Values estimated by a neural network:

Within ML-DFT (r2SCAN), Sc4Mn2Ga6Co9Ru (I-43m) is found to have an E_f of -0.4 eV/atom.
Within ML-DFT (r2SCAN), amorphous Ti0.47Zr0.32Pt0.21 (remark: a learned potential made the glass; the modulus is about 15% above a fully relaxed glass's) is found to have an E of 89 GPa.
amorphous Sb77Fe23 oxynitride with 36% N was studied in ML-r2SCAN+rVV10 (remark: a learned potential made the glass), where its density equals 5.7 g/cc.
CoAs2O4 (P42/mbc) was studied in ML-r2SCAN+U (remark: without LO-TO splitting), where its top zone-centre optical mode equals 813 cm⁻¹.
Within ML-DFT (r2SCAN), the (0 1 0) facet of Cr5RbS8 (C2/m) (from the bulk band edges) is found to have an ionization energy of 5.4 eV.
Cr3HoCa4Te2O16 (C2/m) was studied in ML-r2SCAN+U, where its mh* equals 7 m0.
The (10-10) facet of La3LiGeS7 (P6_3) was studied in ML-DFT (r2SCAN), where its ionization energy equals 5.5 eV.
amorphous Si0.53Al0.44La0.03O1.77 was studied in an ML model of a learned potential, where its density equals 2.6 g/cc.